A fitted model's guesses for real and hypothetical materials (not calculations):

| Crystal | Symmetry | Theory | Result |
|---|---|---|---|
| MnRu3Si4 | R-3m | ML-r²SCAN | room-temperature resistivity 12.0 μΩ-cm |
| Li$_2$In$_2$S$_3$TeO$_{16}$ | No. 3 | ML-DD-r2SCANH with spin-orbit coupling | predicted band gap 6.61 eV |